These calculated values have been blurred a little, so none is exact

Crystal & Space group & System & Method & Remark & Result \\
\hline
monoclinic HfO2 & - & substitutional F on the O sublattice paired with Lu at a Hf site & approximate HSE06 & - & position of the 0/-1 level above the VBM 5.5 eV \\
ZnSe & F-43m & -1 state of the Sc_Zn–V_Zn complex, zinc-blende & approximate r2SCAN & - & rate-limiting migration barrier (in all three dimensions) 1.46 eV \\
alpha-quartz SiO2 & - & Mg replacing a Si atom beside Mg substituting for Si & approximate HSE06 & Mg_Si–Mg_Si(-4) may not be converged; Mg_Si–Mg_Si can rearrange into a lower defect & complex binding energy, Mg_Si(-2) + Mg_Si(-2) → Mg_Si–Mg_Si(-4) -2.68 eV \\
monoclinic ZrO2 & - & complex of an Al atom occupying a Zr site and C in place of one O atom & approximate HSE06 & - & (+1/-3) level measured from the valence band maximum 3.31 eV \\
diamond-cubic Si & - & interstitial vanadium diffusion, charge state 0, unpaired electrons: 1 & approximate r2SCAN meta-GGA & If the spin changes on the way, to 5 unpaired electrons, the barrier in r2SCAN could be as low as 1.18 eV; In HSE06 the form with 5 unpaired electrons is 0.09 eV lower, and its own barrier is 1.00 eV; If the spin changes on the way, to 3 unpaired electrons, the barrier in r2SCAN could be as low as 1.38 eV; If the spin changes on the way, to 3 unpaired electrons, the barrier in HSE06 could be as low as 1.12 eV & migration barrier (in all three dimensions) 1.84 eV \\
α-Al2O3 & - & complex of a F_O substitution and Zr on the Al site & approximate HSE06 & - & 0/-1 transition level relative to the CBM (downward) 1.43 eV \\
β-Ga2O3 & - & N on O's site next to Ti on Ga's site & approximate HSE06 & - & fixed-charge binding energy (q = 0) 0.44 eV \\
4H-SiC & - & 1NN complex of interstitial O with the B_C substitutional defect & approximate HSE06 & - & binding energy (positive if they attract) (B_C(+1) + O_i(+1) → B_C–O_i(+2)) 3.38 eV \\
wurtzite GaN & - & nearest-neighbour configuration of one Si atom in place of a host Ga atom and interstitial F & approximate HSE06 & Si_Ga–F_i(+2) can rearrange into a lower defect; F_i can rearrange into a lower defect & binding energy of the complex formed via Si_Ga(+1) + F_i(+1) → Si_Ga–F_i(+2) -0.32 eV \\
zinc-blende CdTe & F-43m & tellurium vacancy next to a vacancy on the tellurium site & approximate HSE06 & - & binding energy of the pair in charge state +2 0.47 eV \\
diamond-cubic Ge & Fd-3m & Bi_Ge substitution beside an Al atom occupying a Ge site & approximate HSE06 & - & binding energy (positive if they attract) (between neutral defects) 1.28 eV \\
HfZrO4 & Pc & complex of one La atom in place of a host Hf atom and Ga at a site normally held by Hf at nearest-neighbour separation, an ordered alloy & approximate HSE06 & the host may rearrange around Ga_Hf–La_Hf(0) & association energy for Ga_Hf(0) + La_Hf(0) → Ga_Hf–La_Hf(0) 1.76 eV \\
rock-salt MgO & - & complex of titanium on the magnesium site and a vacant magnesium site & approximate HSE06 & - & +1/0 thermodynamic level (from VBM) 0.88 eV \\
SiGe & - & Mn interstitial with charge 0, ordered zinc-blende, unpaired electrons: 3 & approximate r2SCAN & - & long-range migration barrier (in all three dimensions) 0.46 eV \\
bixbyite In2O3 & Ia-3 & C on O's site next to W on In's site & approximate HSE06 & the host may rearrange around C_O–W_In(+8); C_O–W_In(+8) may not be converged; C_O(+5) may not be converged; a level of C_O–W_In may be missing & fixed-charge binding energy (q = +8) -4.52 eV \\
sinoite (Si2N2O) & - & C_N-N_O complex & approximate HSE06 & - & binding energy of the pair in charge state -2 -0.72 eV \\
zinc-blende GaAs & - & vacancy on the Ga sublattice in the first coordination shell of Be substituting for Ga & approximate HSE06 & Be_Ga–v_Ga can rearrange into a lower defect; v_Ga can rearrange into a lower defect & binding energy associated with Be_Ga(-1) + v_Ga(-3) → Be_Ga–v_Ga(-4) -0.99 eV \\
fluorite-type CoSi2 & - & Ru substituting Co and migrating via a Co vacancy & approximate r2SCAN & - & migration barrier (in all three dimensions) 2.93 eV \\
rutile GeO2 & P42/mnm & interstitial H atom in the first coordination shell of one F atom in place of a host O atom & approximate HSE06 & at or just beyond a band edge in HSE06 & energy of the +2/0 transition above the valence band top 3.73 eV \\
β-Si3N4 & - & nearest-neighbour configuration of Ge occupying one Si site and the Si_N substitutional defect & approximate HSE06 & Ge_Si–Si_N can rearrange into a lower defect & binding energy (positive if they attract) (Ge_Si(0) + Si_N(-1) → Ge_Si–Si_N(-1)) 2.37 eV \\
bixbyite Sc2O3 & - & In_Sc with a neighbouring V_Sc [-3] & approximate r2SCAN & - & long-range migration barrier (in all three dimensions) 2.5 eV \\
wurtzite AlN & - & Ge on Al's site next to interstitial H & approximate HSE06 & - & E_B (neutral) 3.32 eV \\
diamond & - & Al on C's site next to Mg on C's site & approximate HSE06 & - & E(0/-1) − E_VBM 1.64 eV \\
InGaZnO4 & P2/m & O vacancy and N at a site normally held by O side by side, an ordered alloy & approximate HSE06 & the host may rearrange around N_O–v_O(+4); N_O–v_O(+4) may not be converged; the host may rearrange around N_O(+2) & fixed-charge binding energy (q = +4) -0.13 eV \\
hexagonal La2O3 & P-3m1 & Si in place of one La atom paired with Zr in place of one La atom & approximate HSE06 & the host may rearrange around Si_La–Zr_La(0) & binding energy (positive if they attract) (Si_La(-1) + Zr_La(+1) → Si_La–Zr_La(0)) 0.55 eV \\
HfSiO4 & I41/amd & B on the Si site next to P on the Si site & approximate HSE06 & some electrons of B_Si–P_Si(-4) may be the host's own; B_Si–P_Si(-4) may not be converged; some electrons of P_Si(-3) may be the host's own & binding energy associated with B_Si(-1) + P_Si(-3) → B_Si–P_Si(-4) -0.81 eV \\
Au & - & vanadium–vacancy pair moving on the Au sublattice & approximate r²SCAN & - & migration energy (E$_{m}$) for three-dimensional transport 0.8 eV \\
bixbyite Y2O3 & - & Hf substituting for Y next to a missing O atom & approximate HSE06 & - & energy gain upon Hf_Y(+1) + v_O(+1) → Hf_Y–v_O(+2) -0.55 eV \\
fluorite CaF2 & - & Na on Ca's site next to Y on Ca's site & approximate HSE06 & the host may rearrange around Na_Ca–Y_Ca(-2); the host may rearrange around Y_Ca(-1) & energy released by the reaction Na_Ca(-1) + Y_Ca(-1) → Na_Ca–Y_Ca(-2) 0.15 eV \\
WSe2 & P63/mmc & mobile interstitial Br carrying total charge -1, bulk 2H & approximate r2SCAN & r2SCAN's barrier changed by -0.36 eV from the smaller supercell to the larger, so it may not be converged in the cell's size & migration barrier (within the (0 0 1) plane) 2.08 eV \\
TaC & Fm-3m & vacancy-mediated Mn_Ta (V_Ta partner), rock-salt & approximate r2SCAN & The lowest form has the vacancy as far from the guest as the definition allows, so they may repel, and be kept together only by the definition & activation energy for migration (in all three dimensions) 4.58 eV \\